According to ML-r2SCAN+rVV10, trigonal RbK₅Si₁₂O₂₇ in No. 150 has an E$_{form}$ of -2.89 eV atom⁻¹. According to ML-HSE06+SOC, the AlSb/In$_{0.0625}$Ga$_{0.9375}$As$_{0.3125}$Sb$_{0.6875}$ heterojunction, (001) orientation, at the in-plane lattice constant of In$_{0.25}$Al$_{0.75}$Sb (remark: this method failed a lab check) has a conduction-band offset (second layer minus the first layer) of -0.97 eV. At the ML-DFT-r2SCAN level, amorphous Fe$_{65}$Ni$_{28}$Y$_7$ alloy (at.%) (remark: a learned potential made the glass) shows a volumetric mass density of 7.58 g/cm3. At the ML-DFT-r2SCAN level, amorphous Mo49Ni35Hf16 (remark: a learned potential made the glass) shows an energy of formation of 0.07 eV atom⁻¹. At the ML-DFT-HSE06 level, CsI$_3$ in Pnma shows an ε$_{inf}$ of 4.16. According to ML-r2SCAN+rVV10 with HSE06 band edges, Ti(0001) deposited on ZnWO$_4$(010) has an electron injection barrier of 0.49 eV. According to ML-DFT-r2SCAN, the point defect Va$_{O}^{0}$ in VAsO$_5$ in Fdd2 (at the O-rich extreme) has a formation energy E$_f$ of 1.50 eV. At the ML-r2SCAN+rVV10 level, BiAs$_2$ (2L) (remark: this method failed a lab check) shows a work of adhesion (W$_{ad}$) of 0.351 J/m^2.